- SrIr$_2$Sb$_2$(1 1 1) surface [P4/nmm]: ML-r²SCAN E$_{vac}$ − E$_F$ 3.9 eV
- Pm$\bar{3}$m NiAl(110)/R$\bar{3}$m Bi$_2$Te$_2$S(0001) junction: ML-r²SCAN+rVV10 (remark: this method failed a lab check) separation work 0.6 J/m2
- CH$_4$NaSO$_4$·2H$_2$O [P2$_1$2$_1$2$_1$]: ML-r²SCAN+rVV10 hole mass 17 m_0
- P6$_3$mc GaN(11$\bar{2}$0)/P6$_3$/mmc BN(0001): ML-r²SCAN+rVV10 with HSE06 band edges E$_v$(GaN) - E$_v$(BN) 0.2 eV
- In0.8125Ga0.1875As/In0.625Al0.375As0.5Sb0.5 on GaSb(001): ML-HSE06 with spin–orbit coupling (remark: this method failed a lab check) E$_c$(In$_{0.625}$Al$_{0.375}$As$_{0.5}$Sb$_{0.5}$) - E$_c$(In$_{0.8125}$Ga$_{0.1875}$As) 0.7 eV
- Sb$_{22}$Te$_{47}$Se$_{31}$ glass (at.%): ML-HSE (remark: a learned potential made the glass) predicted band gap excluding tail states 1.2 eV
- Li3RhF6 [R-3]: ML-r²SCAN hole mass 20 m_0
- FeBe3O8 [P63mc]: ML-HSE ε$_∞$ 4.9
- amorphous Zr$_{0.8}$Ta$_{0.2}$O$_{2.1}$/GaN gate stack: ML-r²SCAN with hybrid band edges (remark: a learned potential made the glass; this method failed a lab check) conduction band discontinuity (Zr$_{0.8}$Ta$_{0.2}$O$_{2.1}$ minus GaN) 1.3 eV
- TaI$_2$·2H$_2$O [C2/m]: ML-GW (G₀W₀@r²SCAN) predicted band gap E$_g$ 2.8 eV
- Li$_2$MgAs$_2$O$_7$ [R3]: ML-r²SCAN hole mass 7 m_0
- ZrNbP [I4/mmm], (112) surface: ML-GGA-PBEsol surface energy per unit area 2.0 J/m2
- Bi$_2$O$_2$Te [I4/mmm]: ML-r²SCAN+D4 enthalpy of formation -1.0 eV atom⁻¹
- ZrSnI6 [P-31c]: ML-r²SCAN+rVV10 hole mass 1.4 m_0
- Gd$_2$MoO$_6$ [P2/c]: ML-r²SCAN hole mass 5 m_0
- K3AuO2 [C2/c], neutral O vacancy, O-rich: ML-HSE formation enthalpy 3.2 eV